Machine-learning estimates for possibly hypothetical materials (not simulated directly):

ML-r2SCAN+rVV10 run on non-crystalline S₃₇Ag₃₃Zn₂₀Si₁₀ (remark: a learned potential made the glass) finished: mean number of nearest neighbours = 5.4
ML-r2SCAN run on amorphous Fe73Al21Ta6 (remark: a learned potential made the glass) finished: mean number of nearest neighbours = 12.6
ML-r2SCAN+rVV10 run on non-crystalline Si₆₁H₃₃Y₆ (2.215 g/cm3) (remark: a learned potential made the glass; the potential biases the coordination) finished: mean number of nearest neighbours = 4.1
ML-r2SCAN run on a-Co₄₉Si₂₂Ta₂₀B₉ (remark: a learned potential made the glass) finished: mean number of nearest neighbours = 11.8
ML-r2SCAN+rVV10 run on amorphous Ge37S42Te21 (remark: a learned potential made the glass) finished: mean number of nearest neighbours = 2.7
ML-r2SCAN run on non-crystalline N₇₉Si₁₀B₆Mo₅ (remark: a learned potential made the glass) finished: mean number of nearest neighbours = 4.6
ML-r2SCAN run on non-crystalline Ta₇₄N₂₆ (remark: a learned potential made the glass) finished: mean number of nearest neighbours = 10.9
ML-r2SCAN+rVV10 run on non-crystalline Ge₅₅S₃₀Sn₈As₇ (remark: a learned potential made the glass) finished: mean number of nearest neighbours = 3.3
ML-r2SCAN+rVV10 run on non-crystalline Te₄₈As₂₆Ge₂₆ (remark: a learned potential made the glass) finished: mean number of nearest neighbours = 2.8
ML-r2SCAN+rVV10 run on amorphous Hf9Se61S30 (remark: a learned potential made the glass) finished: mean number of nearest neighbours = 2.5
ML-r2SCAN+rVV10 run on non-crystalline Si₀.₈₁H₀.₁₉ (1.958 g/cm3) (remark: a learned potential made the glass; the potential biases the coordination) finished: mean number of nearest neighbours = 4.0
ML-r2SCAN+rVV10 run on non-crystalline Ge₅₃Se₃₂P₁₅ (remark: a learned potential made the glass) finished: mean number of nearest neighbours = 3.2
ML-r2SCAN+rVV10 run on non-crystalline Si₀.₆₈N₀.₁₃H₀.₁₉ (2.004 g/cm3) (remark: a learned potential made the glass; the potential biases the coordination) finished: mean number of nearest neighbours = 3.8
ML-r2SCAN+rVV10 run on non-crystalline Se₆₃Sr₃₁Te₆ (remark: a learned potential made the glass) finished: mean number of nearest neighbours = 4.0
ML-r2SCAN run on a-Fe₆₇B₂₄C₉ (remark: a learned potential made the glass) finished: mean number of nearest neighbours = 11.6
ML-r2SCAN run on a-Fe₀.₇Al₀.₂Ti₀.₁ (remark: a learned potential made the glass) finished: mean number of nearest neighbours = 12.6
ML-r2SCAN+rVV10 run on non-crystalline S₄₈Se₂₅Ga₂₀Si₇ (remark: a learned potential made the glass) finished: mean number of nearest neighbours = 2.7
ML-r2SCAN run on amorphous Ca47Y34Sr19 (remark: a learned potential made the glass) finished: mean number of nearest neighbours = 12.0
ML-r2SCAN+rVV10 run on non-crystalline Se₅₄P₂₄S₂₂ (remark: a learned potential made the glass) finished: mean number of nearest neighbours = 2.3
ML-r2SCAN+rVV10 run on non-crystalline As₄₄S₃₃Sb₂₃ (remark: a learned potential made the glass) finished: mean number of nearest neighbours = 2.7
ML-r2SCAN+rVV10 run on non-crystalline Si₀.₅C₀.₀₉H₀.₄₁ (2.382 g/cm3) (remark: a learned potential made the glass; the potential biases the coordination) finished: mean number of nearest neighbours = 4.1
ML-r2SCAN+rVV10 run on non-crystalline Te₅₆Sb₃₀Ge₁₄ (remark: a learned potential made the glass) finished: mean number of nearest neighbours = 2.7
ML-r2SCAN run on a-Zr₇₆Co₂₄ (remark: a learned potential made the glass) finished: mean number of nearest neighbours = 12.4
ML-r2SCAN+rVV10 run on non-crystalline Si₀.₃₄C₀.₄₁N₀.₂₅ (3.075 g/cm3) (remark: a learned potential made the glass; the potential biases the coordination) finished: mean number of nearest neighbours = 3.6
ML-r2SCAN+rVV10 run on amorphous Ge28Sb27Te45 (remark: a learned potential made the glass) finished: mean number of nearest neighbours = 2.9
ML-r2SCAN+rVV10 run on amorphous As35Ga15Se50 (remark: a learned potential made the glass) finished: mean number of nearest neighbours = 2.8
ML-r2SCAN+rVV10 run on amorphous Sb45As16Al14Se25 (remark: a learned potential made the glass) finished: mean number of nearest neighbours = 3.2
ML-r2SCAN+rVV10 run on non-crystalline B₀.₁₅C₀.₃N₀.₁₈H₀.₃₇ (1.889 g/cm3) (remark: a learned potential made the glass; the potential biases the coordination) finished: mean number of nearest neighbours = 3.2
ML-r2SCAN+rVV10 run on amorphous B66N26O8 at 2.537 g/cm³ (remark: a learned potential made the glass; the potential biases the coordination) finished: mean number of nearest neighbours = 4.0
ML-r2SCAN+rVV10 run on amorphous C51O49 at 2.340 g/cm³ (remark: a learned potential made the glass; the potential biases the coordination) finished: mean number of nearest neighbours = 3.6
ML-r2SCAN run on amorphous Ni63W32Mo5 (remark: a learned potential made the glass) finished: mean number of nearest neighbours = 12.3
ML-r2SCAN+rVV10 run on non-crystalline Se₆₄Ag₁₈As₁₈ (remark: a learned potential made the glass) finished: mean number of nearest neighbours = 3.1